## Y₅Sn₃/ZnTe(110) stack
ML-r2SCAN results
areal energy density of the interface: -0.74 J m⁻²

## TaPd₂/Si(001) stack, with interfacial Sn
ML-r2SCAN results
areal energy density of the interface: 0.24 J m⁻²

## Ni₂In/6H-SiC(0001̄) stack
ML-r2SCAN results
areal energy density of the interface: 0.71 J m⁻²

## Pd/diamond(110) stack
ML-r2SCAN results
areal energy density of the interface: 3.78 J m⁻²

## Sn/BP(001) stack
ML-r2SCAN results
areal energy density of the interface: 0.88 J m⁻²

## VAu2 on CdS(000-1)
ML-r2SCAN results
areal energy density of the interface: 0.52 J m⁻²

## Yb₃Ge₅/Ga₂AsP(110) stack
ML-r2SCAN results
areal energy density of the interface: 0.08 J m⁻²

## Ti₃Au/Ga₂AsP(110) stack
ML-r2SCAN results
areal energy density of the interface: 0.02 J m⁻²

## TiAl3 on GaAs(110)
ML-r2SCAN results
areal energy density of the interface: 1.01 J m⁻²

## Y₂In/GaN(0001̄) stack
ML-r2SCAN results
areal energy density of the interface: -0.28 J m⁻²

## Hf₂Pd/Si(111) stack, with interfacial Sb
ML-r2SCAN results
areal energy density of the interface: 0.37 J m⁻²

## VPt/AlGaAs₂(001) stack
ML-r2SCAN results
areal energy density of the interface: 0.85 J m⁻²

## BaSi₆/Si(111) stack, with interfacial Mg
ML-r2SCAN results
areal energy density of the interface: 0.02 J m⁻²

## Zr2Ga on BeTe(001)
ML-r2SCAN results
areal energy density of the interface: 0.20 J m⁻²

## Co/3C-SiC(110) stack
ML-r2SCAN results
areal energy density of the interface: 2.78 J m⁻²

## RhGa on Si(001), with segregated C
ML-r2SCAN results
areal energy density of the interface: 0.73 J m⁻²